Estimated by a model fitted to DFT

Compound; Symmetry; System; Functional; Remark; Result
silicon; -; calcium on the silicon site next to a hydrogen atom at an interstitial site; ML-estimated HSE06; -; complex binding energy with E_F at the valence band's top 1.11 eV
polar orthorhombic HfO2; Pca21; complex of lutetium at a hafnium site and titanium at a hafnium site; estimated HSE06; -; binding energy (attraction positive) for Lu_Hf(0) + Ti_Hf(+1) → Lu_Hf–Ti_Hf(+1) 0.31 eV
4H-SiC; P63mc; F on the Si site next to Hf substituting for Si; estimated HSE06; -; binding energy (positive if they attract) (F_Si(0) + Hf_Si(0) → F_Si–Hf_Si(0)) 1.21 eV
wurtzite GaN; -; carbon atom occupying a gallium site next to an extra, interstitial oxygen atom; estimated HSE06; -; binding energy (positive if they attract) (between neutral defects) 2.24 eV
wurtzite AlN; P63mc; chlorine at a nitrogen site paired with an yttrium atom occupying an aluminum site; ML-HSE06; shallow levels aren't counted; +1/0 thermodynamic level (from VBM) 4.81 eV
ZrO2; P42/nmc; interstitially diffusing Cd carrying total charge 0, tetragonal; ML-predicted HSE06; -; migration barrier 1.23 eV